crystal & space group & system & functional & E_vac − E_VBM [eV] \\
\hline
Cd5Te4S & P3m1 & (10-10)-oriented surface, from the bulk band edges & ML-r2SCAN+rVV10 & 5.43 \\
Ba3OTe2 & Pnma & (100)-oriented surface, from the bulk band edges & ML-r2SCAN & 4.10 \\
La2Se2(Se2) & C2/m & (010)-oriented surface, from the bulk band edges & ML-r2SCAN & 4.63 \\
MgSi2Se5 & P-1 & (011)-oriented surface, from the bulk band edges & ML-r2SCAN+rVV10 & 6.10 \\
BaYHO2 & P4/mmm & (112)-oriented surface, from the bulk band edges & ML-r2SCAN & 4.42 \\
Cu2ZnGeS4 & I-42m & (101)-oriented surface, from the bulk band edges & ML-r2SCAN & 5.29 \\
Fe2B2O5 & P-1 & (110)-oriented surface, from the bulk band edges & ML-r2SCAN & 4.69 \\
Y3BiO6 & Pm & (010)-oriented surface, from the bulk band edges & ML-HSE06 & 5.15 \\
ReO2Cl3 & P21/c & (001) surface, from the bulk band edges & ML-r2SCAN+rVV10 & 8.07 \\
Ga8SnSi7O28 & P1 & (001)-oriented surface, from the bulk band edges & ML-HSE06 & 9.49 \\
SrBi2O4 & Fd-3m & (311)-oriented surface, from the bulk band edges & ML-r2SCAN & 4.53 \\
Sc2CsSbS5 & Ima2 & (100)-oriented surface, from the bulk band edges & ML-r2SCAN & 4.92 \\